Estimates from a network trained on simulations for materials that may not exist (not first-principles results).

When orthorhombic Na7ScIn5Sb7S18 [Fmm2, No. 42] is calculated with ML-HSE06, the estimated electronic band gap is 0.89 eV.